P₂Se (I4/mmm) by ML-r2SCAN -> predicted band gap 0.00 eV
amorphous Sn₀.₂₉Ge₀.₄₄Te₀.₂₇ by ML-r2SCAN+rVV10 (remark: a learned potential made the glass) -> Young's modulus 43.0 GPa
amorphous LuNO4 on 4H-SiC by ML-r2SCAN with hybrid band edges (remark: a learned potential made the glass; this method failed a lab check) -> electron barrier 0.75 eV
VWB₃ (Cmcm), neutral vacancy on the tungsten sublattice, μ_W at the W-rich limit by ML-r2SCAN -> formation energy 0.96 eV
TlScMo₂O₈ (P-3m1), (0001) slab, from the bulk band edges by ML-r2SCAN -> ionization potential 7.50 eV
Sr₂BiMnO₆ (P-1), (111) slab by ML-r2SCAN -> ionization potential 5.08 eV
Sr₂GaTaO₆ (strontium gallium tantalate) (I4/m) by ML-HSE06 -> electronic permittivity 3.99
ZnH4As2O8 (R3) by ML-r2SCAN -> predicted band gap 4.17 eV